Properties predicted by machine learning for possibly hypothetical materials (not first-principles results)

[ML-r2SCAN meta-GGA] triclinic calcium aluminum nitride (Ca₃Al₃N₅) (No. 1): effective hole mass = 2.23 mₑ
[ML-r²SCAN+rVV10] monoclinic CuSbH₈C₁₂BrN (No. 9): effective hole mass = 6.0 mₑ
[ML-r2SCAN meta-GGA] Cs3KCd2Sn2 (Pm): effective hole mass = 1.57 mₑ
[ML-r2SCAN meta-GGA] monoclinic BaBe(AsO₄)F (No. 9): effective hole mass = 8.0 mₑ
[ML-r²SCAN+rVV10] orthorhombic Si₅H₁₁YO (No. 43): effective hole mass = 2.31 mₑ
[ML-r2SCAN meta-GGA] P2AgCu2S5 (C2/m): effective hole mass = 1.35 mₑ
[ML-r2SCAN meta-GGA] triclinic strontium tin selenide (SrSnSe₂) (No. 1): effective hole mass = 0.39 mₑ
[ML-r²SCAN+U] rhombohedral calcium chromium hafnium oxide (CaCr₂HfO₆) (No. 146): effective hole mass = 8.9 mₑ